1. tetragonal Ga₂AsP (100) [zincblende (110)]/hexagonal WS₂ (0001) heterojunction: ML-r2SCAN+rVV10 with HSE06 band edges valence offset (film less substrate) 0.10 eV
2. chalcopyrite MgGeP₂ (110)/orthorhombic Bi₂S₃ (100) heterojunction: ML-r2SCAN+rVV10 with HSE06 band edges valence offset (film less substrate) 0.92 eV
3. P-3m1 MgI2(0001) on Pnnm Bi2O2S(021): ML-r2SCAN+rVV10 with HSE06 band edges valence offset (film less substrate) -1.43 eV
4. R-3m SrCN2(01-12) on Pm-3m CsPbF3(110): ML-r2SCAN+rVV10 with HSE06 band edges valence offset (film less substrate) -0.10 eV
5. trigonal CaI₂ (0001)/SiC (110) (F-43m) heterojunction: ML-r2SCAN+rVV10 with HSE06 band edges valence offset (film less substrate) -0.60 eV
6. P63/mmc WS2(0001) on F-43m CdS(100): ML-r2SCAN+rVV10 with HSE06 band edges valence offset (film less substrate) 0.33 eV
7. orthorhombic Bi₂GeO₅ (100)/rosiaite-type PbSb₂O₆ (10-12) heterojunction: ML-r2SCAN+rVV10 with HSE06 band edges valence offset (film less substrate) -0.70 eV
8. P63/mmc WSe2(0001) on Fm-3m LaP(100): ML-r2SCAN+rVV10 with HSE06 band edges valence offset (film less substrate) -0.84 eV
9. Fm-3m KBr(100) on I-42d ZnCN2(110): ML-r2SCAN+rVV10 with HSE06 band edges valence offset (film less substrate) -0.17 eV
10. monoclinic TaON (11-1)/tetragonal PtS (001) heterojunction, lattice match 2: ML-r2SCAN+rVV10 with HSE06 band edges valence offset (film less substrate) -1.32 eV
11. zircon-type HfSiO₄ (110)/cubic SrO (100) heterojunction: ML-r2SCAN+rVV10 with HSE06 band edges valence offset (film less substrate) -2.49 eV
12. hexagonal SrCuAs (0001)/cubic SnF₃ (111) heterojunction: ML-r2SCAN+rVV10 with HSE06 band edges valence offset (film less substrate) 3.33 eV